Machine-learning estimates for possibly hypothetical materials (not first-principles results):

* non-crystalline In12Ag12Te76: ML-r2SCAN+rVV10 (remark: a learned potential made the glass) formation energy per atom -0.04 eV/atom
* orthorhombic CrDyGeO5 (Pbam, #55), V_Cr^0, at the Cr-rich extreme: ML-r²SCAN E_f 7.93 eV
* cubic GeIr7 (Fm-3m, #225), (110) surface: ML-r²SCAN E_vac − EF 4.97 eV
* rhombohedral B4GeHf3 (R-3m, #166): ML-r²SCAN K0 201 GPa